{"formula": "Sr3O4Zn4", "sg": "Immm, No. 71", "xc": "ML-r2SCAN", "unscreened plasma energy of free electrons [eV]": 3.14}
{"formula": "BaSr4Ir", "sg": "C2/m, No. 12", "xc": "ML-r2SCAN", "unscreened plasma energy of free electrons [eV]": 2.02}
{"formula": "BaAg", "sg": "I4/mmm, No. 139", "xc": "ML-r2SCAN", "unscreened plasma energy of free electrons [eV]": 3.83}
{"formula": "Ca2LaAg4", "sg": "Immm, No. 71", "xc": "ML-r2SCAN", "unscreened plasma energy of free electrons [eV]": 3.92}
{"formula": "NbFe3O2S6", "sg": "Pmm2, No. 25", "xc": "ML-r2SCAN+rVV10", "unscreened plasma energy of free electrons [eV]": 1.53}
{"formula": "TiMg2Pt", "sg": "Fm-3m, No. 225", "xc": "ML-r2SCAN", "unscreened plasma energy of free electrons [eV]": 2.11}
{"formula": "Pt3GaO8", "sg": "R-3m, No. 166", "xc": "ML-r2SCAN+rVV10", "unscreened plasma energy of free electrons [eV]": 0.99}
{"formula": "BaRh3SnSi", "sg": "Cmcm, No. 63", "xc": "ML-r2SCAN", "unscreened plasma energy of free electrons [eV]": 2.95}
{"formula": "Sc3Co2Ag3", "sg": "P3, No. 143", "xc": "ML-r2SCAN", "unscreened plasma energy of free electrons [eV]": 2.70}
{"formula": "Ba2Co4Zn3Ge", "sg": "P-4m2, No. 115", "xc": "ML-r2SCAN", "unscreened plasma energy of free electrons [eV]": 2.49}
{"formula": "PdSc2Mg6", "sg": "P6/mmm, No. 191", "xc": "ML-r2SCAN", "unscreened plasma energy of free electrons [eV]": 4.25}
{"formula": "Bi4CO3", "sg": "P2/c, No. 13", "xc": "ML-r2SCAN", "unscreened plasma energy of free electrons [eV]": 3.02}
{"formula": "Ca2Y3Cu2", "sg": "C2/m, No. 12", "xc": "ML-r2SCAN", "unscreened plasma energy of free electrons [eV]": 2.33}
{"formula": "Mg6MnZn2In3Au6", "sg": "P-3m1, No. 164", "xc": "ML-r2SCAN", "unscreened plasma energy of free electrons [eV]": 5.55}
{"formula": "Ag6Cu2Ga", "sg": "Immm, No. 71", "xc": "ML-r2SCAN", "unscreened plasma energy of free electrons [eV]": 6.86}
{"formula": "Pd2Al2Zn3", "sg": "R-3m, No. 166", "xc": "ML-r2SCAN", "unscreened plasma energy of free electrons [eV]": 6.93}